Provenance: each value below was estimated by a machine-learned model emulating the named method, and none was calculated or measured. Some random noise has been added.

The entry for the La(111)/B-ended aluminium diboride-type ZrB2(0001) boundary decorated with S at a coverage of 0.57 ML (remark: not checked against measurements) records the ML-predicted r2SCAN relaxed work of separation (cost per unit area of detaching the film, with the impurity on the more favourable face) as 3.09 J/m2.
In the case of InGaAs2 (P-4m2) containing interstitial H and Bi substituting for As as nearest neighbours, the pair dissociation energy (energy needed to split the neutral pair into isolated neutral defects) from ML-predicted HSE06 is about 0.6 eV.
Note on the La/Si(110) heterointerface hosting substitutional C (remark: an idealized interface): bulk-to-interface segregation energy with ML-predicted r2SCAN is about -1.5 eV.
Entry for the Bi(0001)-on-MoO2(-101) (tugarinovite structure) interface carrying 4.4 atoms/nm² of F (remark: not checked against measurements): ML-predicted r2SCAN relaxed separation energy per unit area = 0.09 J/m2.
